Neural-network predictions

formula  method  remark  result
AlP0.375As0.625/In0.4375Ga0.5625As0.5P0.5 grown on InP(001)  ML-HSE06 + SOC  this method failed a lab check  hole barrier from AlAs0.625P0.375 into In0.4375Ga0.5625As0.5P0.5 -0.4 eV
In0.25Al0.5Ga0.25As0.625Sb0.375/indium phosphide grown on InAs0.156P0.844(001)  ML-HSE06 + SOC  this method failed a lab check  hole barrier from In0.25Al0.5Ga0.25As0.625Sb0.375 into InP 0.6 eV
AlAs0.9375P0.0625/In0.125Ga0.875As on GaAs(110)  ML-HSE06 + SOC  this method failed a lab check  hole barrier from AlAs0.9375P0.0625 into In0.125Ga0.875As -0.7 eV
In0.5Al0.1875Ga0.3125As/Ga0.375In0.625As grown on InAs(001)  ML-HSE06 + SOC  this method failed a lab check  hole barrier from In0.5Al0.1875Ga0.3125As into In0.625Ga0.375As -0.1 eV
InP0.375As0.625/InP0.6875As0.3125 grown on GaSb(001)  ML-HSE06 + SOC  this method failed a lab check  hole barrier from InAs0.625P0.375 into InAs0.3125P0.6875 0.1 eV
Ga0.125Al0.875N/Al0.875In0.125N grown on GaN(10−10)  ML-HSE06 + SOC  this method failed a lab check  hole barrier from Al0.875Ga0.125N into In0.125Al0.875N -0.1 eV
CdTe0.875S0.125/AlSb0.75As0.25 grown on CdSe0.1875Te0.8125(110)  ML-HSE06 + SOC  this method failed a lab check  hole barrier from CdS0.125Te0.875 into AlAs0.25Sb0.75 -0.5 eV
In0.75Ga0.25As/Zn0.625Cd0.375Se on InP(001)  ML-HSE06 + SOC  this method failed a lab check  hole barrier from In0.75Ga0.25As into Zn0.625Cd0.375Se 0.9 eV
aluminum arsenide/In0.125Ga0.875As0.375P0.625 grown on In0.1875Al0.8125As0.0625P0.9375(001)  ML-HSE06 + SOC  this method failed a lab check  hole barrier from AlAs into In0.125Ga0.875As0.375P0.625 -0.3 eV
zinc sulfide/InSb0.25As0.75 grown on CdS0.5Te0.5(001)  ML-HSE06 + SOC  this method failed a lab check  hole barrier from ZnS into InAs0.75Sb0.25 -1.0 eV
GaSb0.8125As0.1875/Al0.9375In0.0625As grown on GaSb(001)  ML-HSE06 + SOC  this method failed a lab check  hole barrier from GaAs0.1875Sb0.8125 into In0.0625Al0.9375As 0.8 eV
indium arsenide/Ga0.9375In0.0625Sb grown on GaSb(110)  ML-HSE06 + SOC  this method failed a lab check  hole barrier from InAs into In0.0625Ga0.9375Sb -0.6 eV
Al0.6875In0.3125N/Al0.75In0.25N grown on GaN(0001)  ML-HSE06 + SOC  this method failed a lab check  hole barrier from In0.3125Al0.6875N into In0.25Al0.75N 0.1 eV
Zn0.875Mg0.125S0.0625Te0.9375/Ga0.875Al0.125Sb grown on In0.625Al0.375Sb(001)  ML-HSE06 + SOC  this method failed a lab check  hole barrier from Zn0.875Mg0.125S0.0625Te0.9375 into Al0.125Ga0.875Sb -0.7 eV
InSb0.1875P0.8125/InP0.0625As0.9375 grown on In0.125Ga0.875Sb(001)  ML-HSE06 + SOC  this method failed a lab check  hole barrier from InP0.8125Sb0.1875 into InAs0.9375P0.0625 0.0 eV
Mg0.75Cd0.25Se/Ga0.625In0.375As grown on Zn0.25Cd0.75Se(001)  ML-HSE06 + SOC  this method failed a lab check  hole barrier from Cd0.25Mg0.75Se into In0.375Ga0.625As -1.6 eV
indium arsenide/In0.8125Ga0.1875As0.25P0.75 grown on InP(001)  ML-HSE06 + SOC  this method failed a lab check  hole barrier from InAs into In0.8125Ga0.1875As0.25P0.75 0.4 eV
Al0.6875Ga0.3125As0.5625Sb0.4375/AlSb0.125As0.875 grown on In0.1875Al0.8125As(001)  ML-HSE06 + SOC  this method failed a lab check  hole barrier from Al0.6875Ga0.3125As0.5625Sb0.4375 into AlAs0.875Sb0.125 0.6 eV
germanium/Sn0.03125Ge0.96875 grown on Si0.3125Ge0.6875(001)  ML-HSE06 + SOC  this method failed a lab check  hole barrier from Ge into Ge0.96875Sn0.03125 -0.1 eV
ZnSe0.625S0.375/Ga0.75In0.25As grown on GaAs0.9375Sb0.0625(001)  ML-HSE06 + SOC  this method failed a lab check  hole barrier from ZnS0.375Se0.625 into In0.25Ga0.75As -1.1 eV
AlSb0.8125As0.1875/aluminum antimonide grown on GaSb(110)  ML-HSE06 + SOC  this method failed a lab check  hole barrier from AlAs0.1875Sb0.8125 into AlSb -0.1 eV
Ga0.25In0.75As/Mg0.1875Cd0.8125S grown on InAs(001)  ML-HSE06 + SOC  this method failed a lab check  hole barrier from In0.75Ga0.25As into Cd0.8125Mg0.1875S 1.3 eV
Ga0.5In0.5Sb/In0.6875Al0.3125As0.75Sb0.25 grown on In0.75Al0.25As(001)  ML-HSE06 + SOC  this method failed a lab check  hole barrier from In0.5Ga0.5Sb into In0.6875Al0.3125As0.75Sb0.25 0.8 eV
Cd0.9375Zn0.0625Te/Hg0.375Zn0.125Cd0.5Te grown on In0.375Al0.625Sb(001)  ML-HSE06 + SOC  this method failed a lab check  hole barrier from Zn0.0625Cd0.9375Te into Hg0.375Zn0.125Cd0.5Te -0.2 eV